Estimates for ideal, clean interfaces

Q: What does estimated r²SCAN+rVV10 give for hexagonal Nb2AlC(10-10) grown on cubic ZrN(100)?
A: The W_sep is 1.61 J/m^2.

Task: estimate the estimated r²SCAN+rVV10 result for α-Ti3SiC2(0001) grown on orthorhombic Nb2C(011).
Answer: W_sep 3.47 J/m^2

Task: estimate the estimated r²SCAN+rVV10 result for fcc Pb(100) grown on rhombohedral Al2O3(0001) (remark: this method failed a lab check: work of separation).
Answer: W_sep 0.83 J/m^2

Q: What does estimated r²SCAN+rVV10 give for cubic HfN(100) grown on cubic CaSe(100) (remark: this method failed a lab check: work of separation)?
A: The W_sep is 0.69 J/m^2.

Task: estimate the estimated r²SCAN+rVV10 result for bcc Mo(110) grown on orthorhombic Ba2ZnAs2(010) (remark: this method failed a lab check: work of separation).
Answer: W_sep 1.49 J/m^2

Q: What does estimated r²SCAN+rVV10 give for monoclinic Nb2Se(100) grown on trigonal Co2AlSi2(0001)?
A: The W_sep is 1.95 J/m^2.

Task: estimate the estimated r²SCAN+rVV10 result for cubic LaRh2(100) grown on tetragonal FePt(100).
Answer: W_sep 3.53 J/m^2

Task: estimate the estimated r²SCAN+rVV10 result for orthorhombic GeSe(001) grown on tetragonal SnO(001).
Answer: W_sep 0.34 J/m^2

Task: estimate the estimated r²SCAN+rVV10 result for Pm-3m NdCd(100) on P-4m2 HgCdTe2(100) [zincblende (110)] (remark: this method failed a lab check: work of separation).
Answer: W_sep 1.97 J/m^2

Task: estimate the estimated r²SCAN+rVV10 result for hexagonal YCu5(0001) grown on orthorhombic Ag2SO4(001) (remark: this method failed a lab check: work of separation).
Answer: W_sep 2.21 J/m^2

Task: estimate the estimated r²SCAN+rVV10 result for Pm-3m ScRh3(111) on P6/mmm LaGa2(0001).
Answer: W_sep 3.52 J/m^2

Task: estimate the estimated r²SCAN+rVV10 result for tetragonal CuAl2(101) grown on hexagonal Pt2Ge(10-10).
Answer: W_sep 3.47 J/m^2

Task: estimate the estimated r²SCAN+rVV10 result for tetragonal CaMoO4(001) grown on cubic GaP(100).
Answer: W_sep 0.79 J/m^2

Q: What does estimated r²SCAN+rVV10 give for orthorhombic CuSbS2(001) grown on orthorhombic CsCuO(010)?
A: The W_sep is 0.54 J/m^2.

Task: estimate the estimated r²SCAN+rVV10 result for the Ti2N(111) (anti-rutile type)/Al(001) interface (remark: this method has passed no lab check, and failed one on pairs that react).
Answer: W_sep 2.83 J/m^2

Q: What does estimated r²SCAN+rVV10 give for I4/mmm In(110) on Fm-3m Rb2S(111) (remark: this method failed a lab check: work of separation)?
A: The W_sep is 0.43 J/m^2.

Task: estimate the estimated r²SCAN+rVV10 result for α-Pt2Si(101) grown on L21 Co2FeAl(110).
Answer: W_sep 3.21 J/m^2

Task: estimate the estimated r²SCAN+rVV10 result for orthorhombic Ru2Si(001) grown on hexagonal Ru(10-11).
Answer: W_sep 4.88 J/m^2

Q: What does estimated r²SCAN+rVV10 give for hexagonal SrPd5(11-21) grown on cubic LuMg(111)?
A: The W_sep is 3.88 J/m^2.

Q: What does estimated r²SCAN+rVV10 give for Fd-3m LaPt2(110) on C2/m Hf2Te(001)?
A: The W_sep is 1.92 J/m^2.

Task: estimate the estimated r²SCAN+rVV10 result for fcc Ag(100) grown on cubic SrTl(111).
Answer: W_sep 1.62 J/m^2

Task: estimate the estimated r²SCAN+rVV10 result for tetragonal Zr5Te4(110) grown on fluorite-type PtIn2(110).
Answer: W_sep 1.21 J/m^2

Task: estimate the estimated r²SCAN+rVV10 result for Cmce Ga(111) on P63/mmc Zn(0001).
Answer: W_sep 1.2 J/m^2

Task: estimate the estimated r²SCAN+rVV10 result for trigonal Li2CeP2(0001) grown on rhombohedral KPrO2(0001).
Answer: W_sep 0.48 J/m^2

Task: estimate the estimated r²SCAN+rVV10 result for L12 VIr3(100) grown on double perovskite Ca3WO6(001) (remark: this method failed a lab check: work of separation).
Answer: W_sep 2 J/m^2

Task: estimate the estimated r²SCAN+rVV10 result for cubic PdCu3(100) grown on hexagonal YCu5(0001).
Answer: W_sep 3.71 J/m^2

Q: What does estimated r²SCAN+rVV10 give for hexagonal ScTe(10-10) grown on 4H-CdBr2(0001) [4H polytype] (remark: this method failed a lab check: work of separation)?
A: The W_sep is 0.15 J/m^2.

Task: estimate the estimated r²SCAN+rVV10 result for orthorhombic NiFe2O4(100) [spinel (110)] grown on perovskite LaLuO3(100).
Answer: W_sep 2.94 J/m^2

Task: estimate the estimated r²SCAN+rVV10 result for Al(001) on W2C(101) (ζ-Fe2N structure) (remark: this method has passed no lab check, and failed one on pairs that react).
Answer: W_sep 3.69 J/m^2

Q: What does estimated r²SCAN+rVV10 give for tetragonal V3B2(201) grown on tetragonal TlInTe2(110) (remark: this method failed a lab check: work of separation)?
A: The W_sep is 1.97 J/m^2.

Q: What does estimated r²SCAN+rVV10 give for tetragonal Ta4N5(001) grown on tetragonal NbAs(001)?
A: The W_sep is 3.99 J/m^2.

Task: estimate the estimated r²SCAN+rVV10 result for trigonal Ta2C(0001) grown on cubic Pd13Te3(111).
Answer: W_sep 4.3 J/m^2